Machine-learning estimates, not calculations

wurtzite AlN, C_N-C_i pair; ML-estimated HSE06; complex binding energy with E_F at the conduction band's bottom -0.59 eV
wurtzite BeO (space group P63mc), one Zr atom in place of a host Be atom adjacent to Cd occupying one Be site; estimated HSE06; pair binding energy at total charge +2 0.11 eV